alpha-LiBi, (101) facet; ML-r2SCAN+rVV10; electron work function: 3.9 eV
Ge0.39As0.18Se0.43 glass; ML-r2SCAN+rVV10 (remark: a learned potential made the glass); modulus of elasticity: 29 GPa
In0.3125Ga0.6875As0.375Sb0.625/InPSb (Sb content 31.25%) heterojunction grown on Ge(110); ML-HSE06+SOC (remark: this method failed a lab check); band offset VBM(first layer) − VBM(second layer): 0.3 eV
BaGa2Sb2O7 (space group R32), (10-14) facet, from the bulk band edges; ML-hybrid DFT (HSE06); ionisation energy: 6.6 eV
Cs2MoF6 (space group P-3m1); ML-DFT (r2SCAN); estimated band-gap energy: 0.8 eV
LaTi(PO4)2 (space group C2); ML-r2SCAN+U (remark: without LO-TO splitting); highest optical phonon frequency at Γ: 1131 cm⁻¹
amorphous Zr40Hf32Cu18W10 oxide; ML-r2SCAN with HSE06's shift (remark: a learned potential made the glass; this method failed a lab check); estimated Tauc-plot optical bandgap: 4.1 eV
Li7Pd5 (space group C2/m); ML-DFT (r2SCAN); shear modulus G: 24 GPa
Fr4Rb2Ta9Se18 (space group P1); ML-DFT (r2SCAN); shear modulus G: 18 GPa
Li6BeO4 (space group P42/nmc); ML-hybrid DFT (HSE06); estimated band-gap energy: 7.1 eV
SrB2C2 (space group I4/mcm), neutral Sr vacancy, Sr-rich; ML-DFT (r2SCAN); energy of formation: 5.0 eV
Ba2Cu5Cl14 (space group C2/c), Ba and Cu on each other's sites, charge: 0; ML-DFT (r2SCAN); formation energy of a pair of neighbouring anti-site defects: 1.9 eV
Sr2Sb2O7 (space group P-1); ML-hybrid DFT (HSE06); static dielectric constant κ: 12
HfZrSiN4 (space group Imma); ML-DFT (r2SCAN); bulk modulus B: 234 GPa
amorphous Al56Si29Y15 oxynitride with 50% N; ML-r2SCAN with HSE06's shift (remark: a learned potential made the glass; this method failed a lab check); estimated Tauc-plot optical bandgap: 4.6 eV
In(101) on Pb-ended PbTiO3(100) (tetragonal perovskite structure); ML-r2SCAN+rVV10 with HSE06 band edges; Schottky barrier to the conduction band: 1.1 eV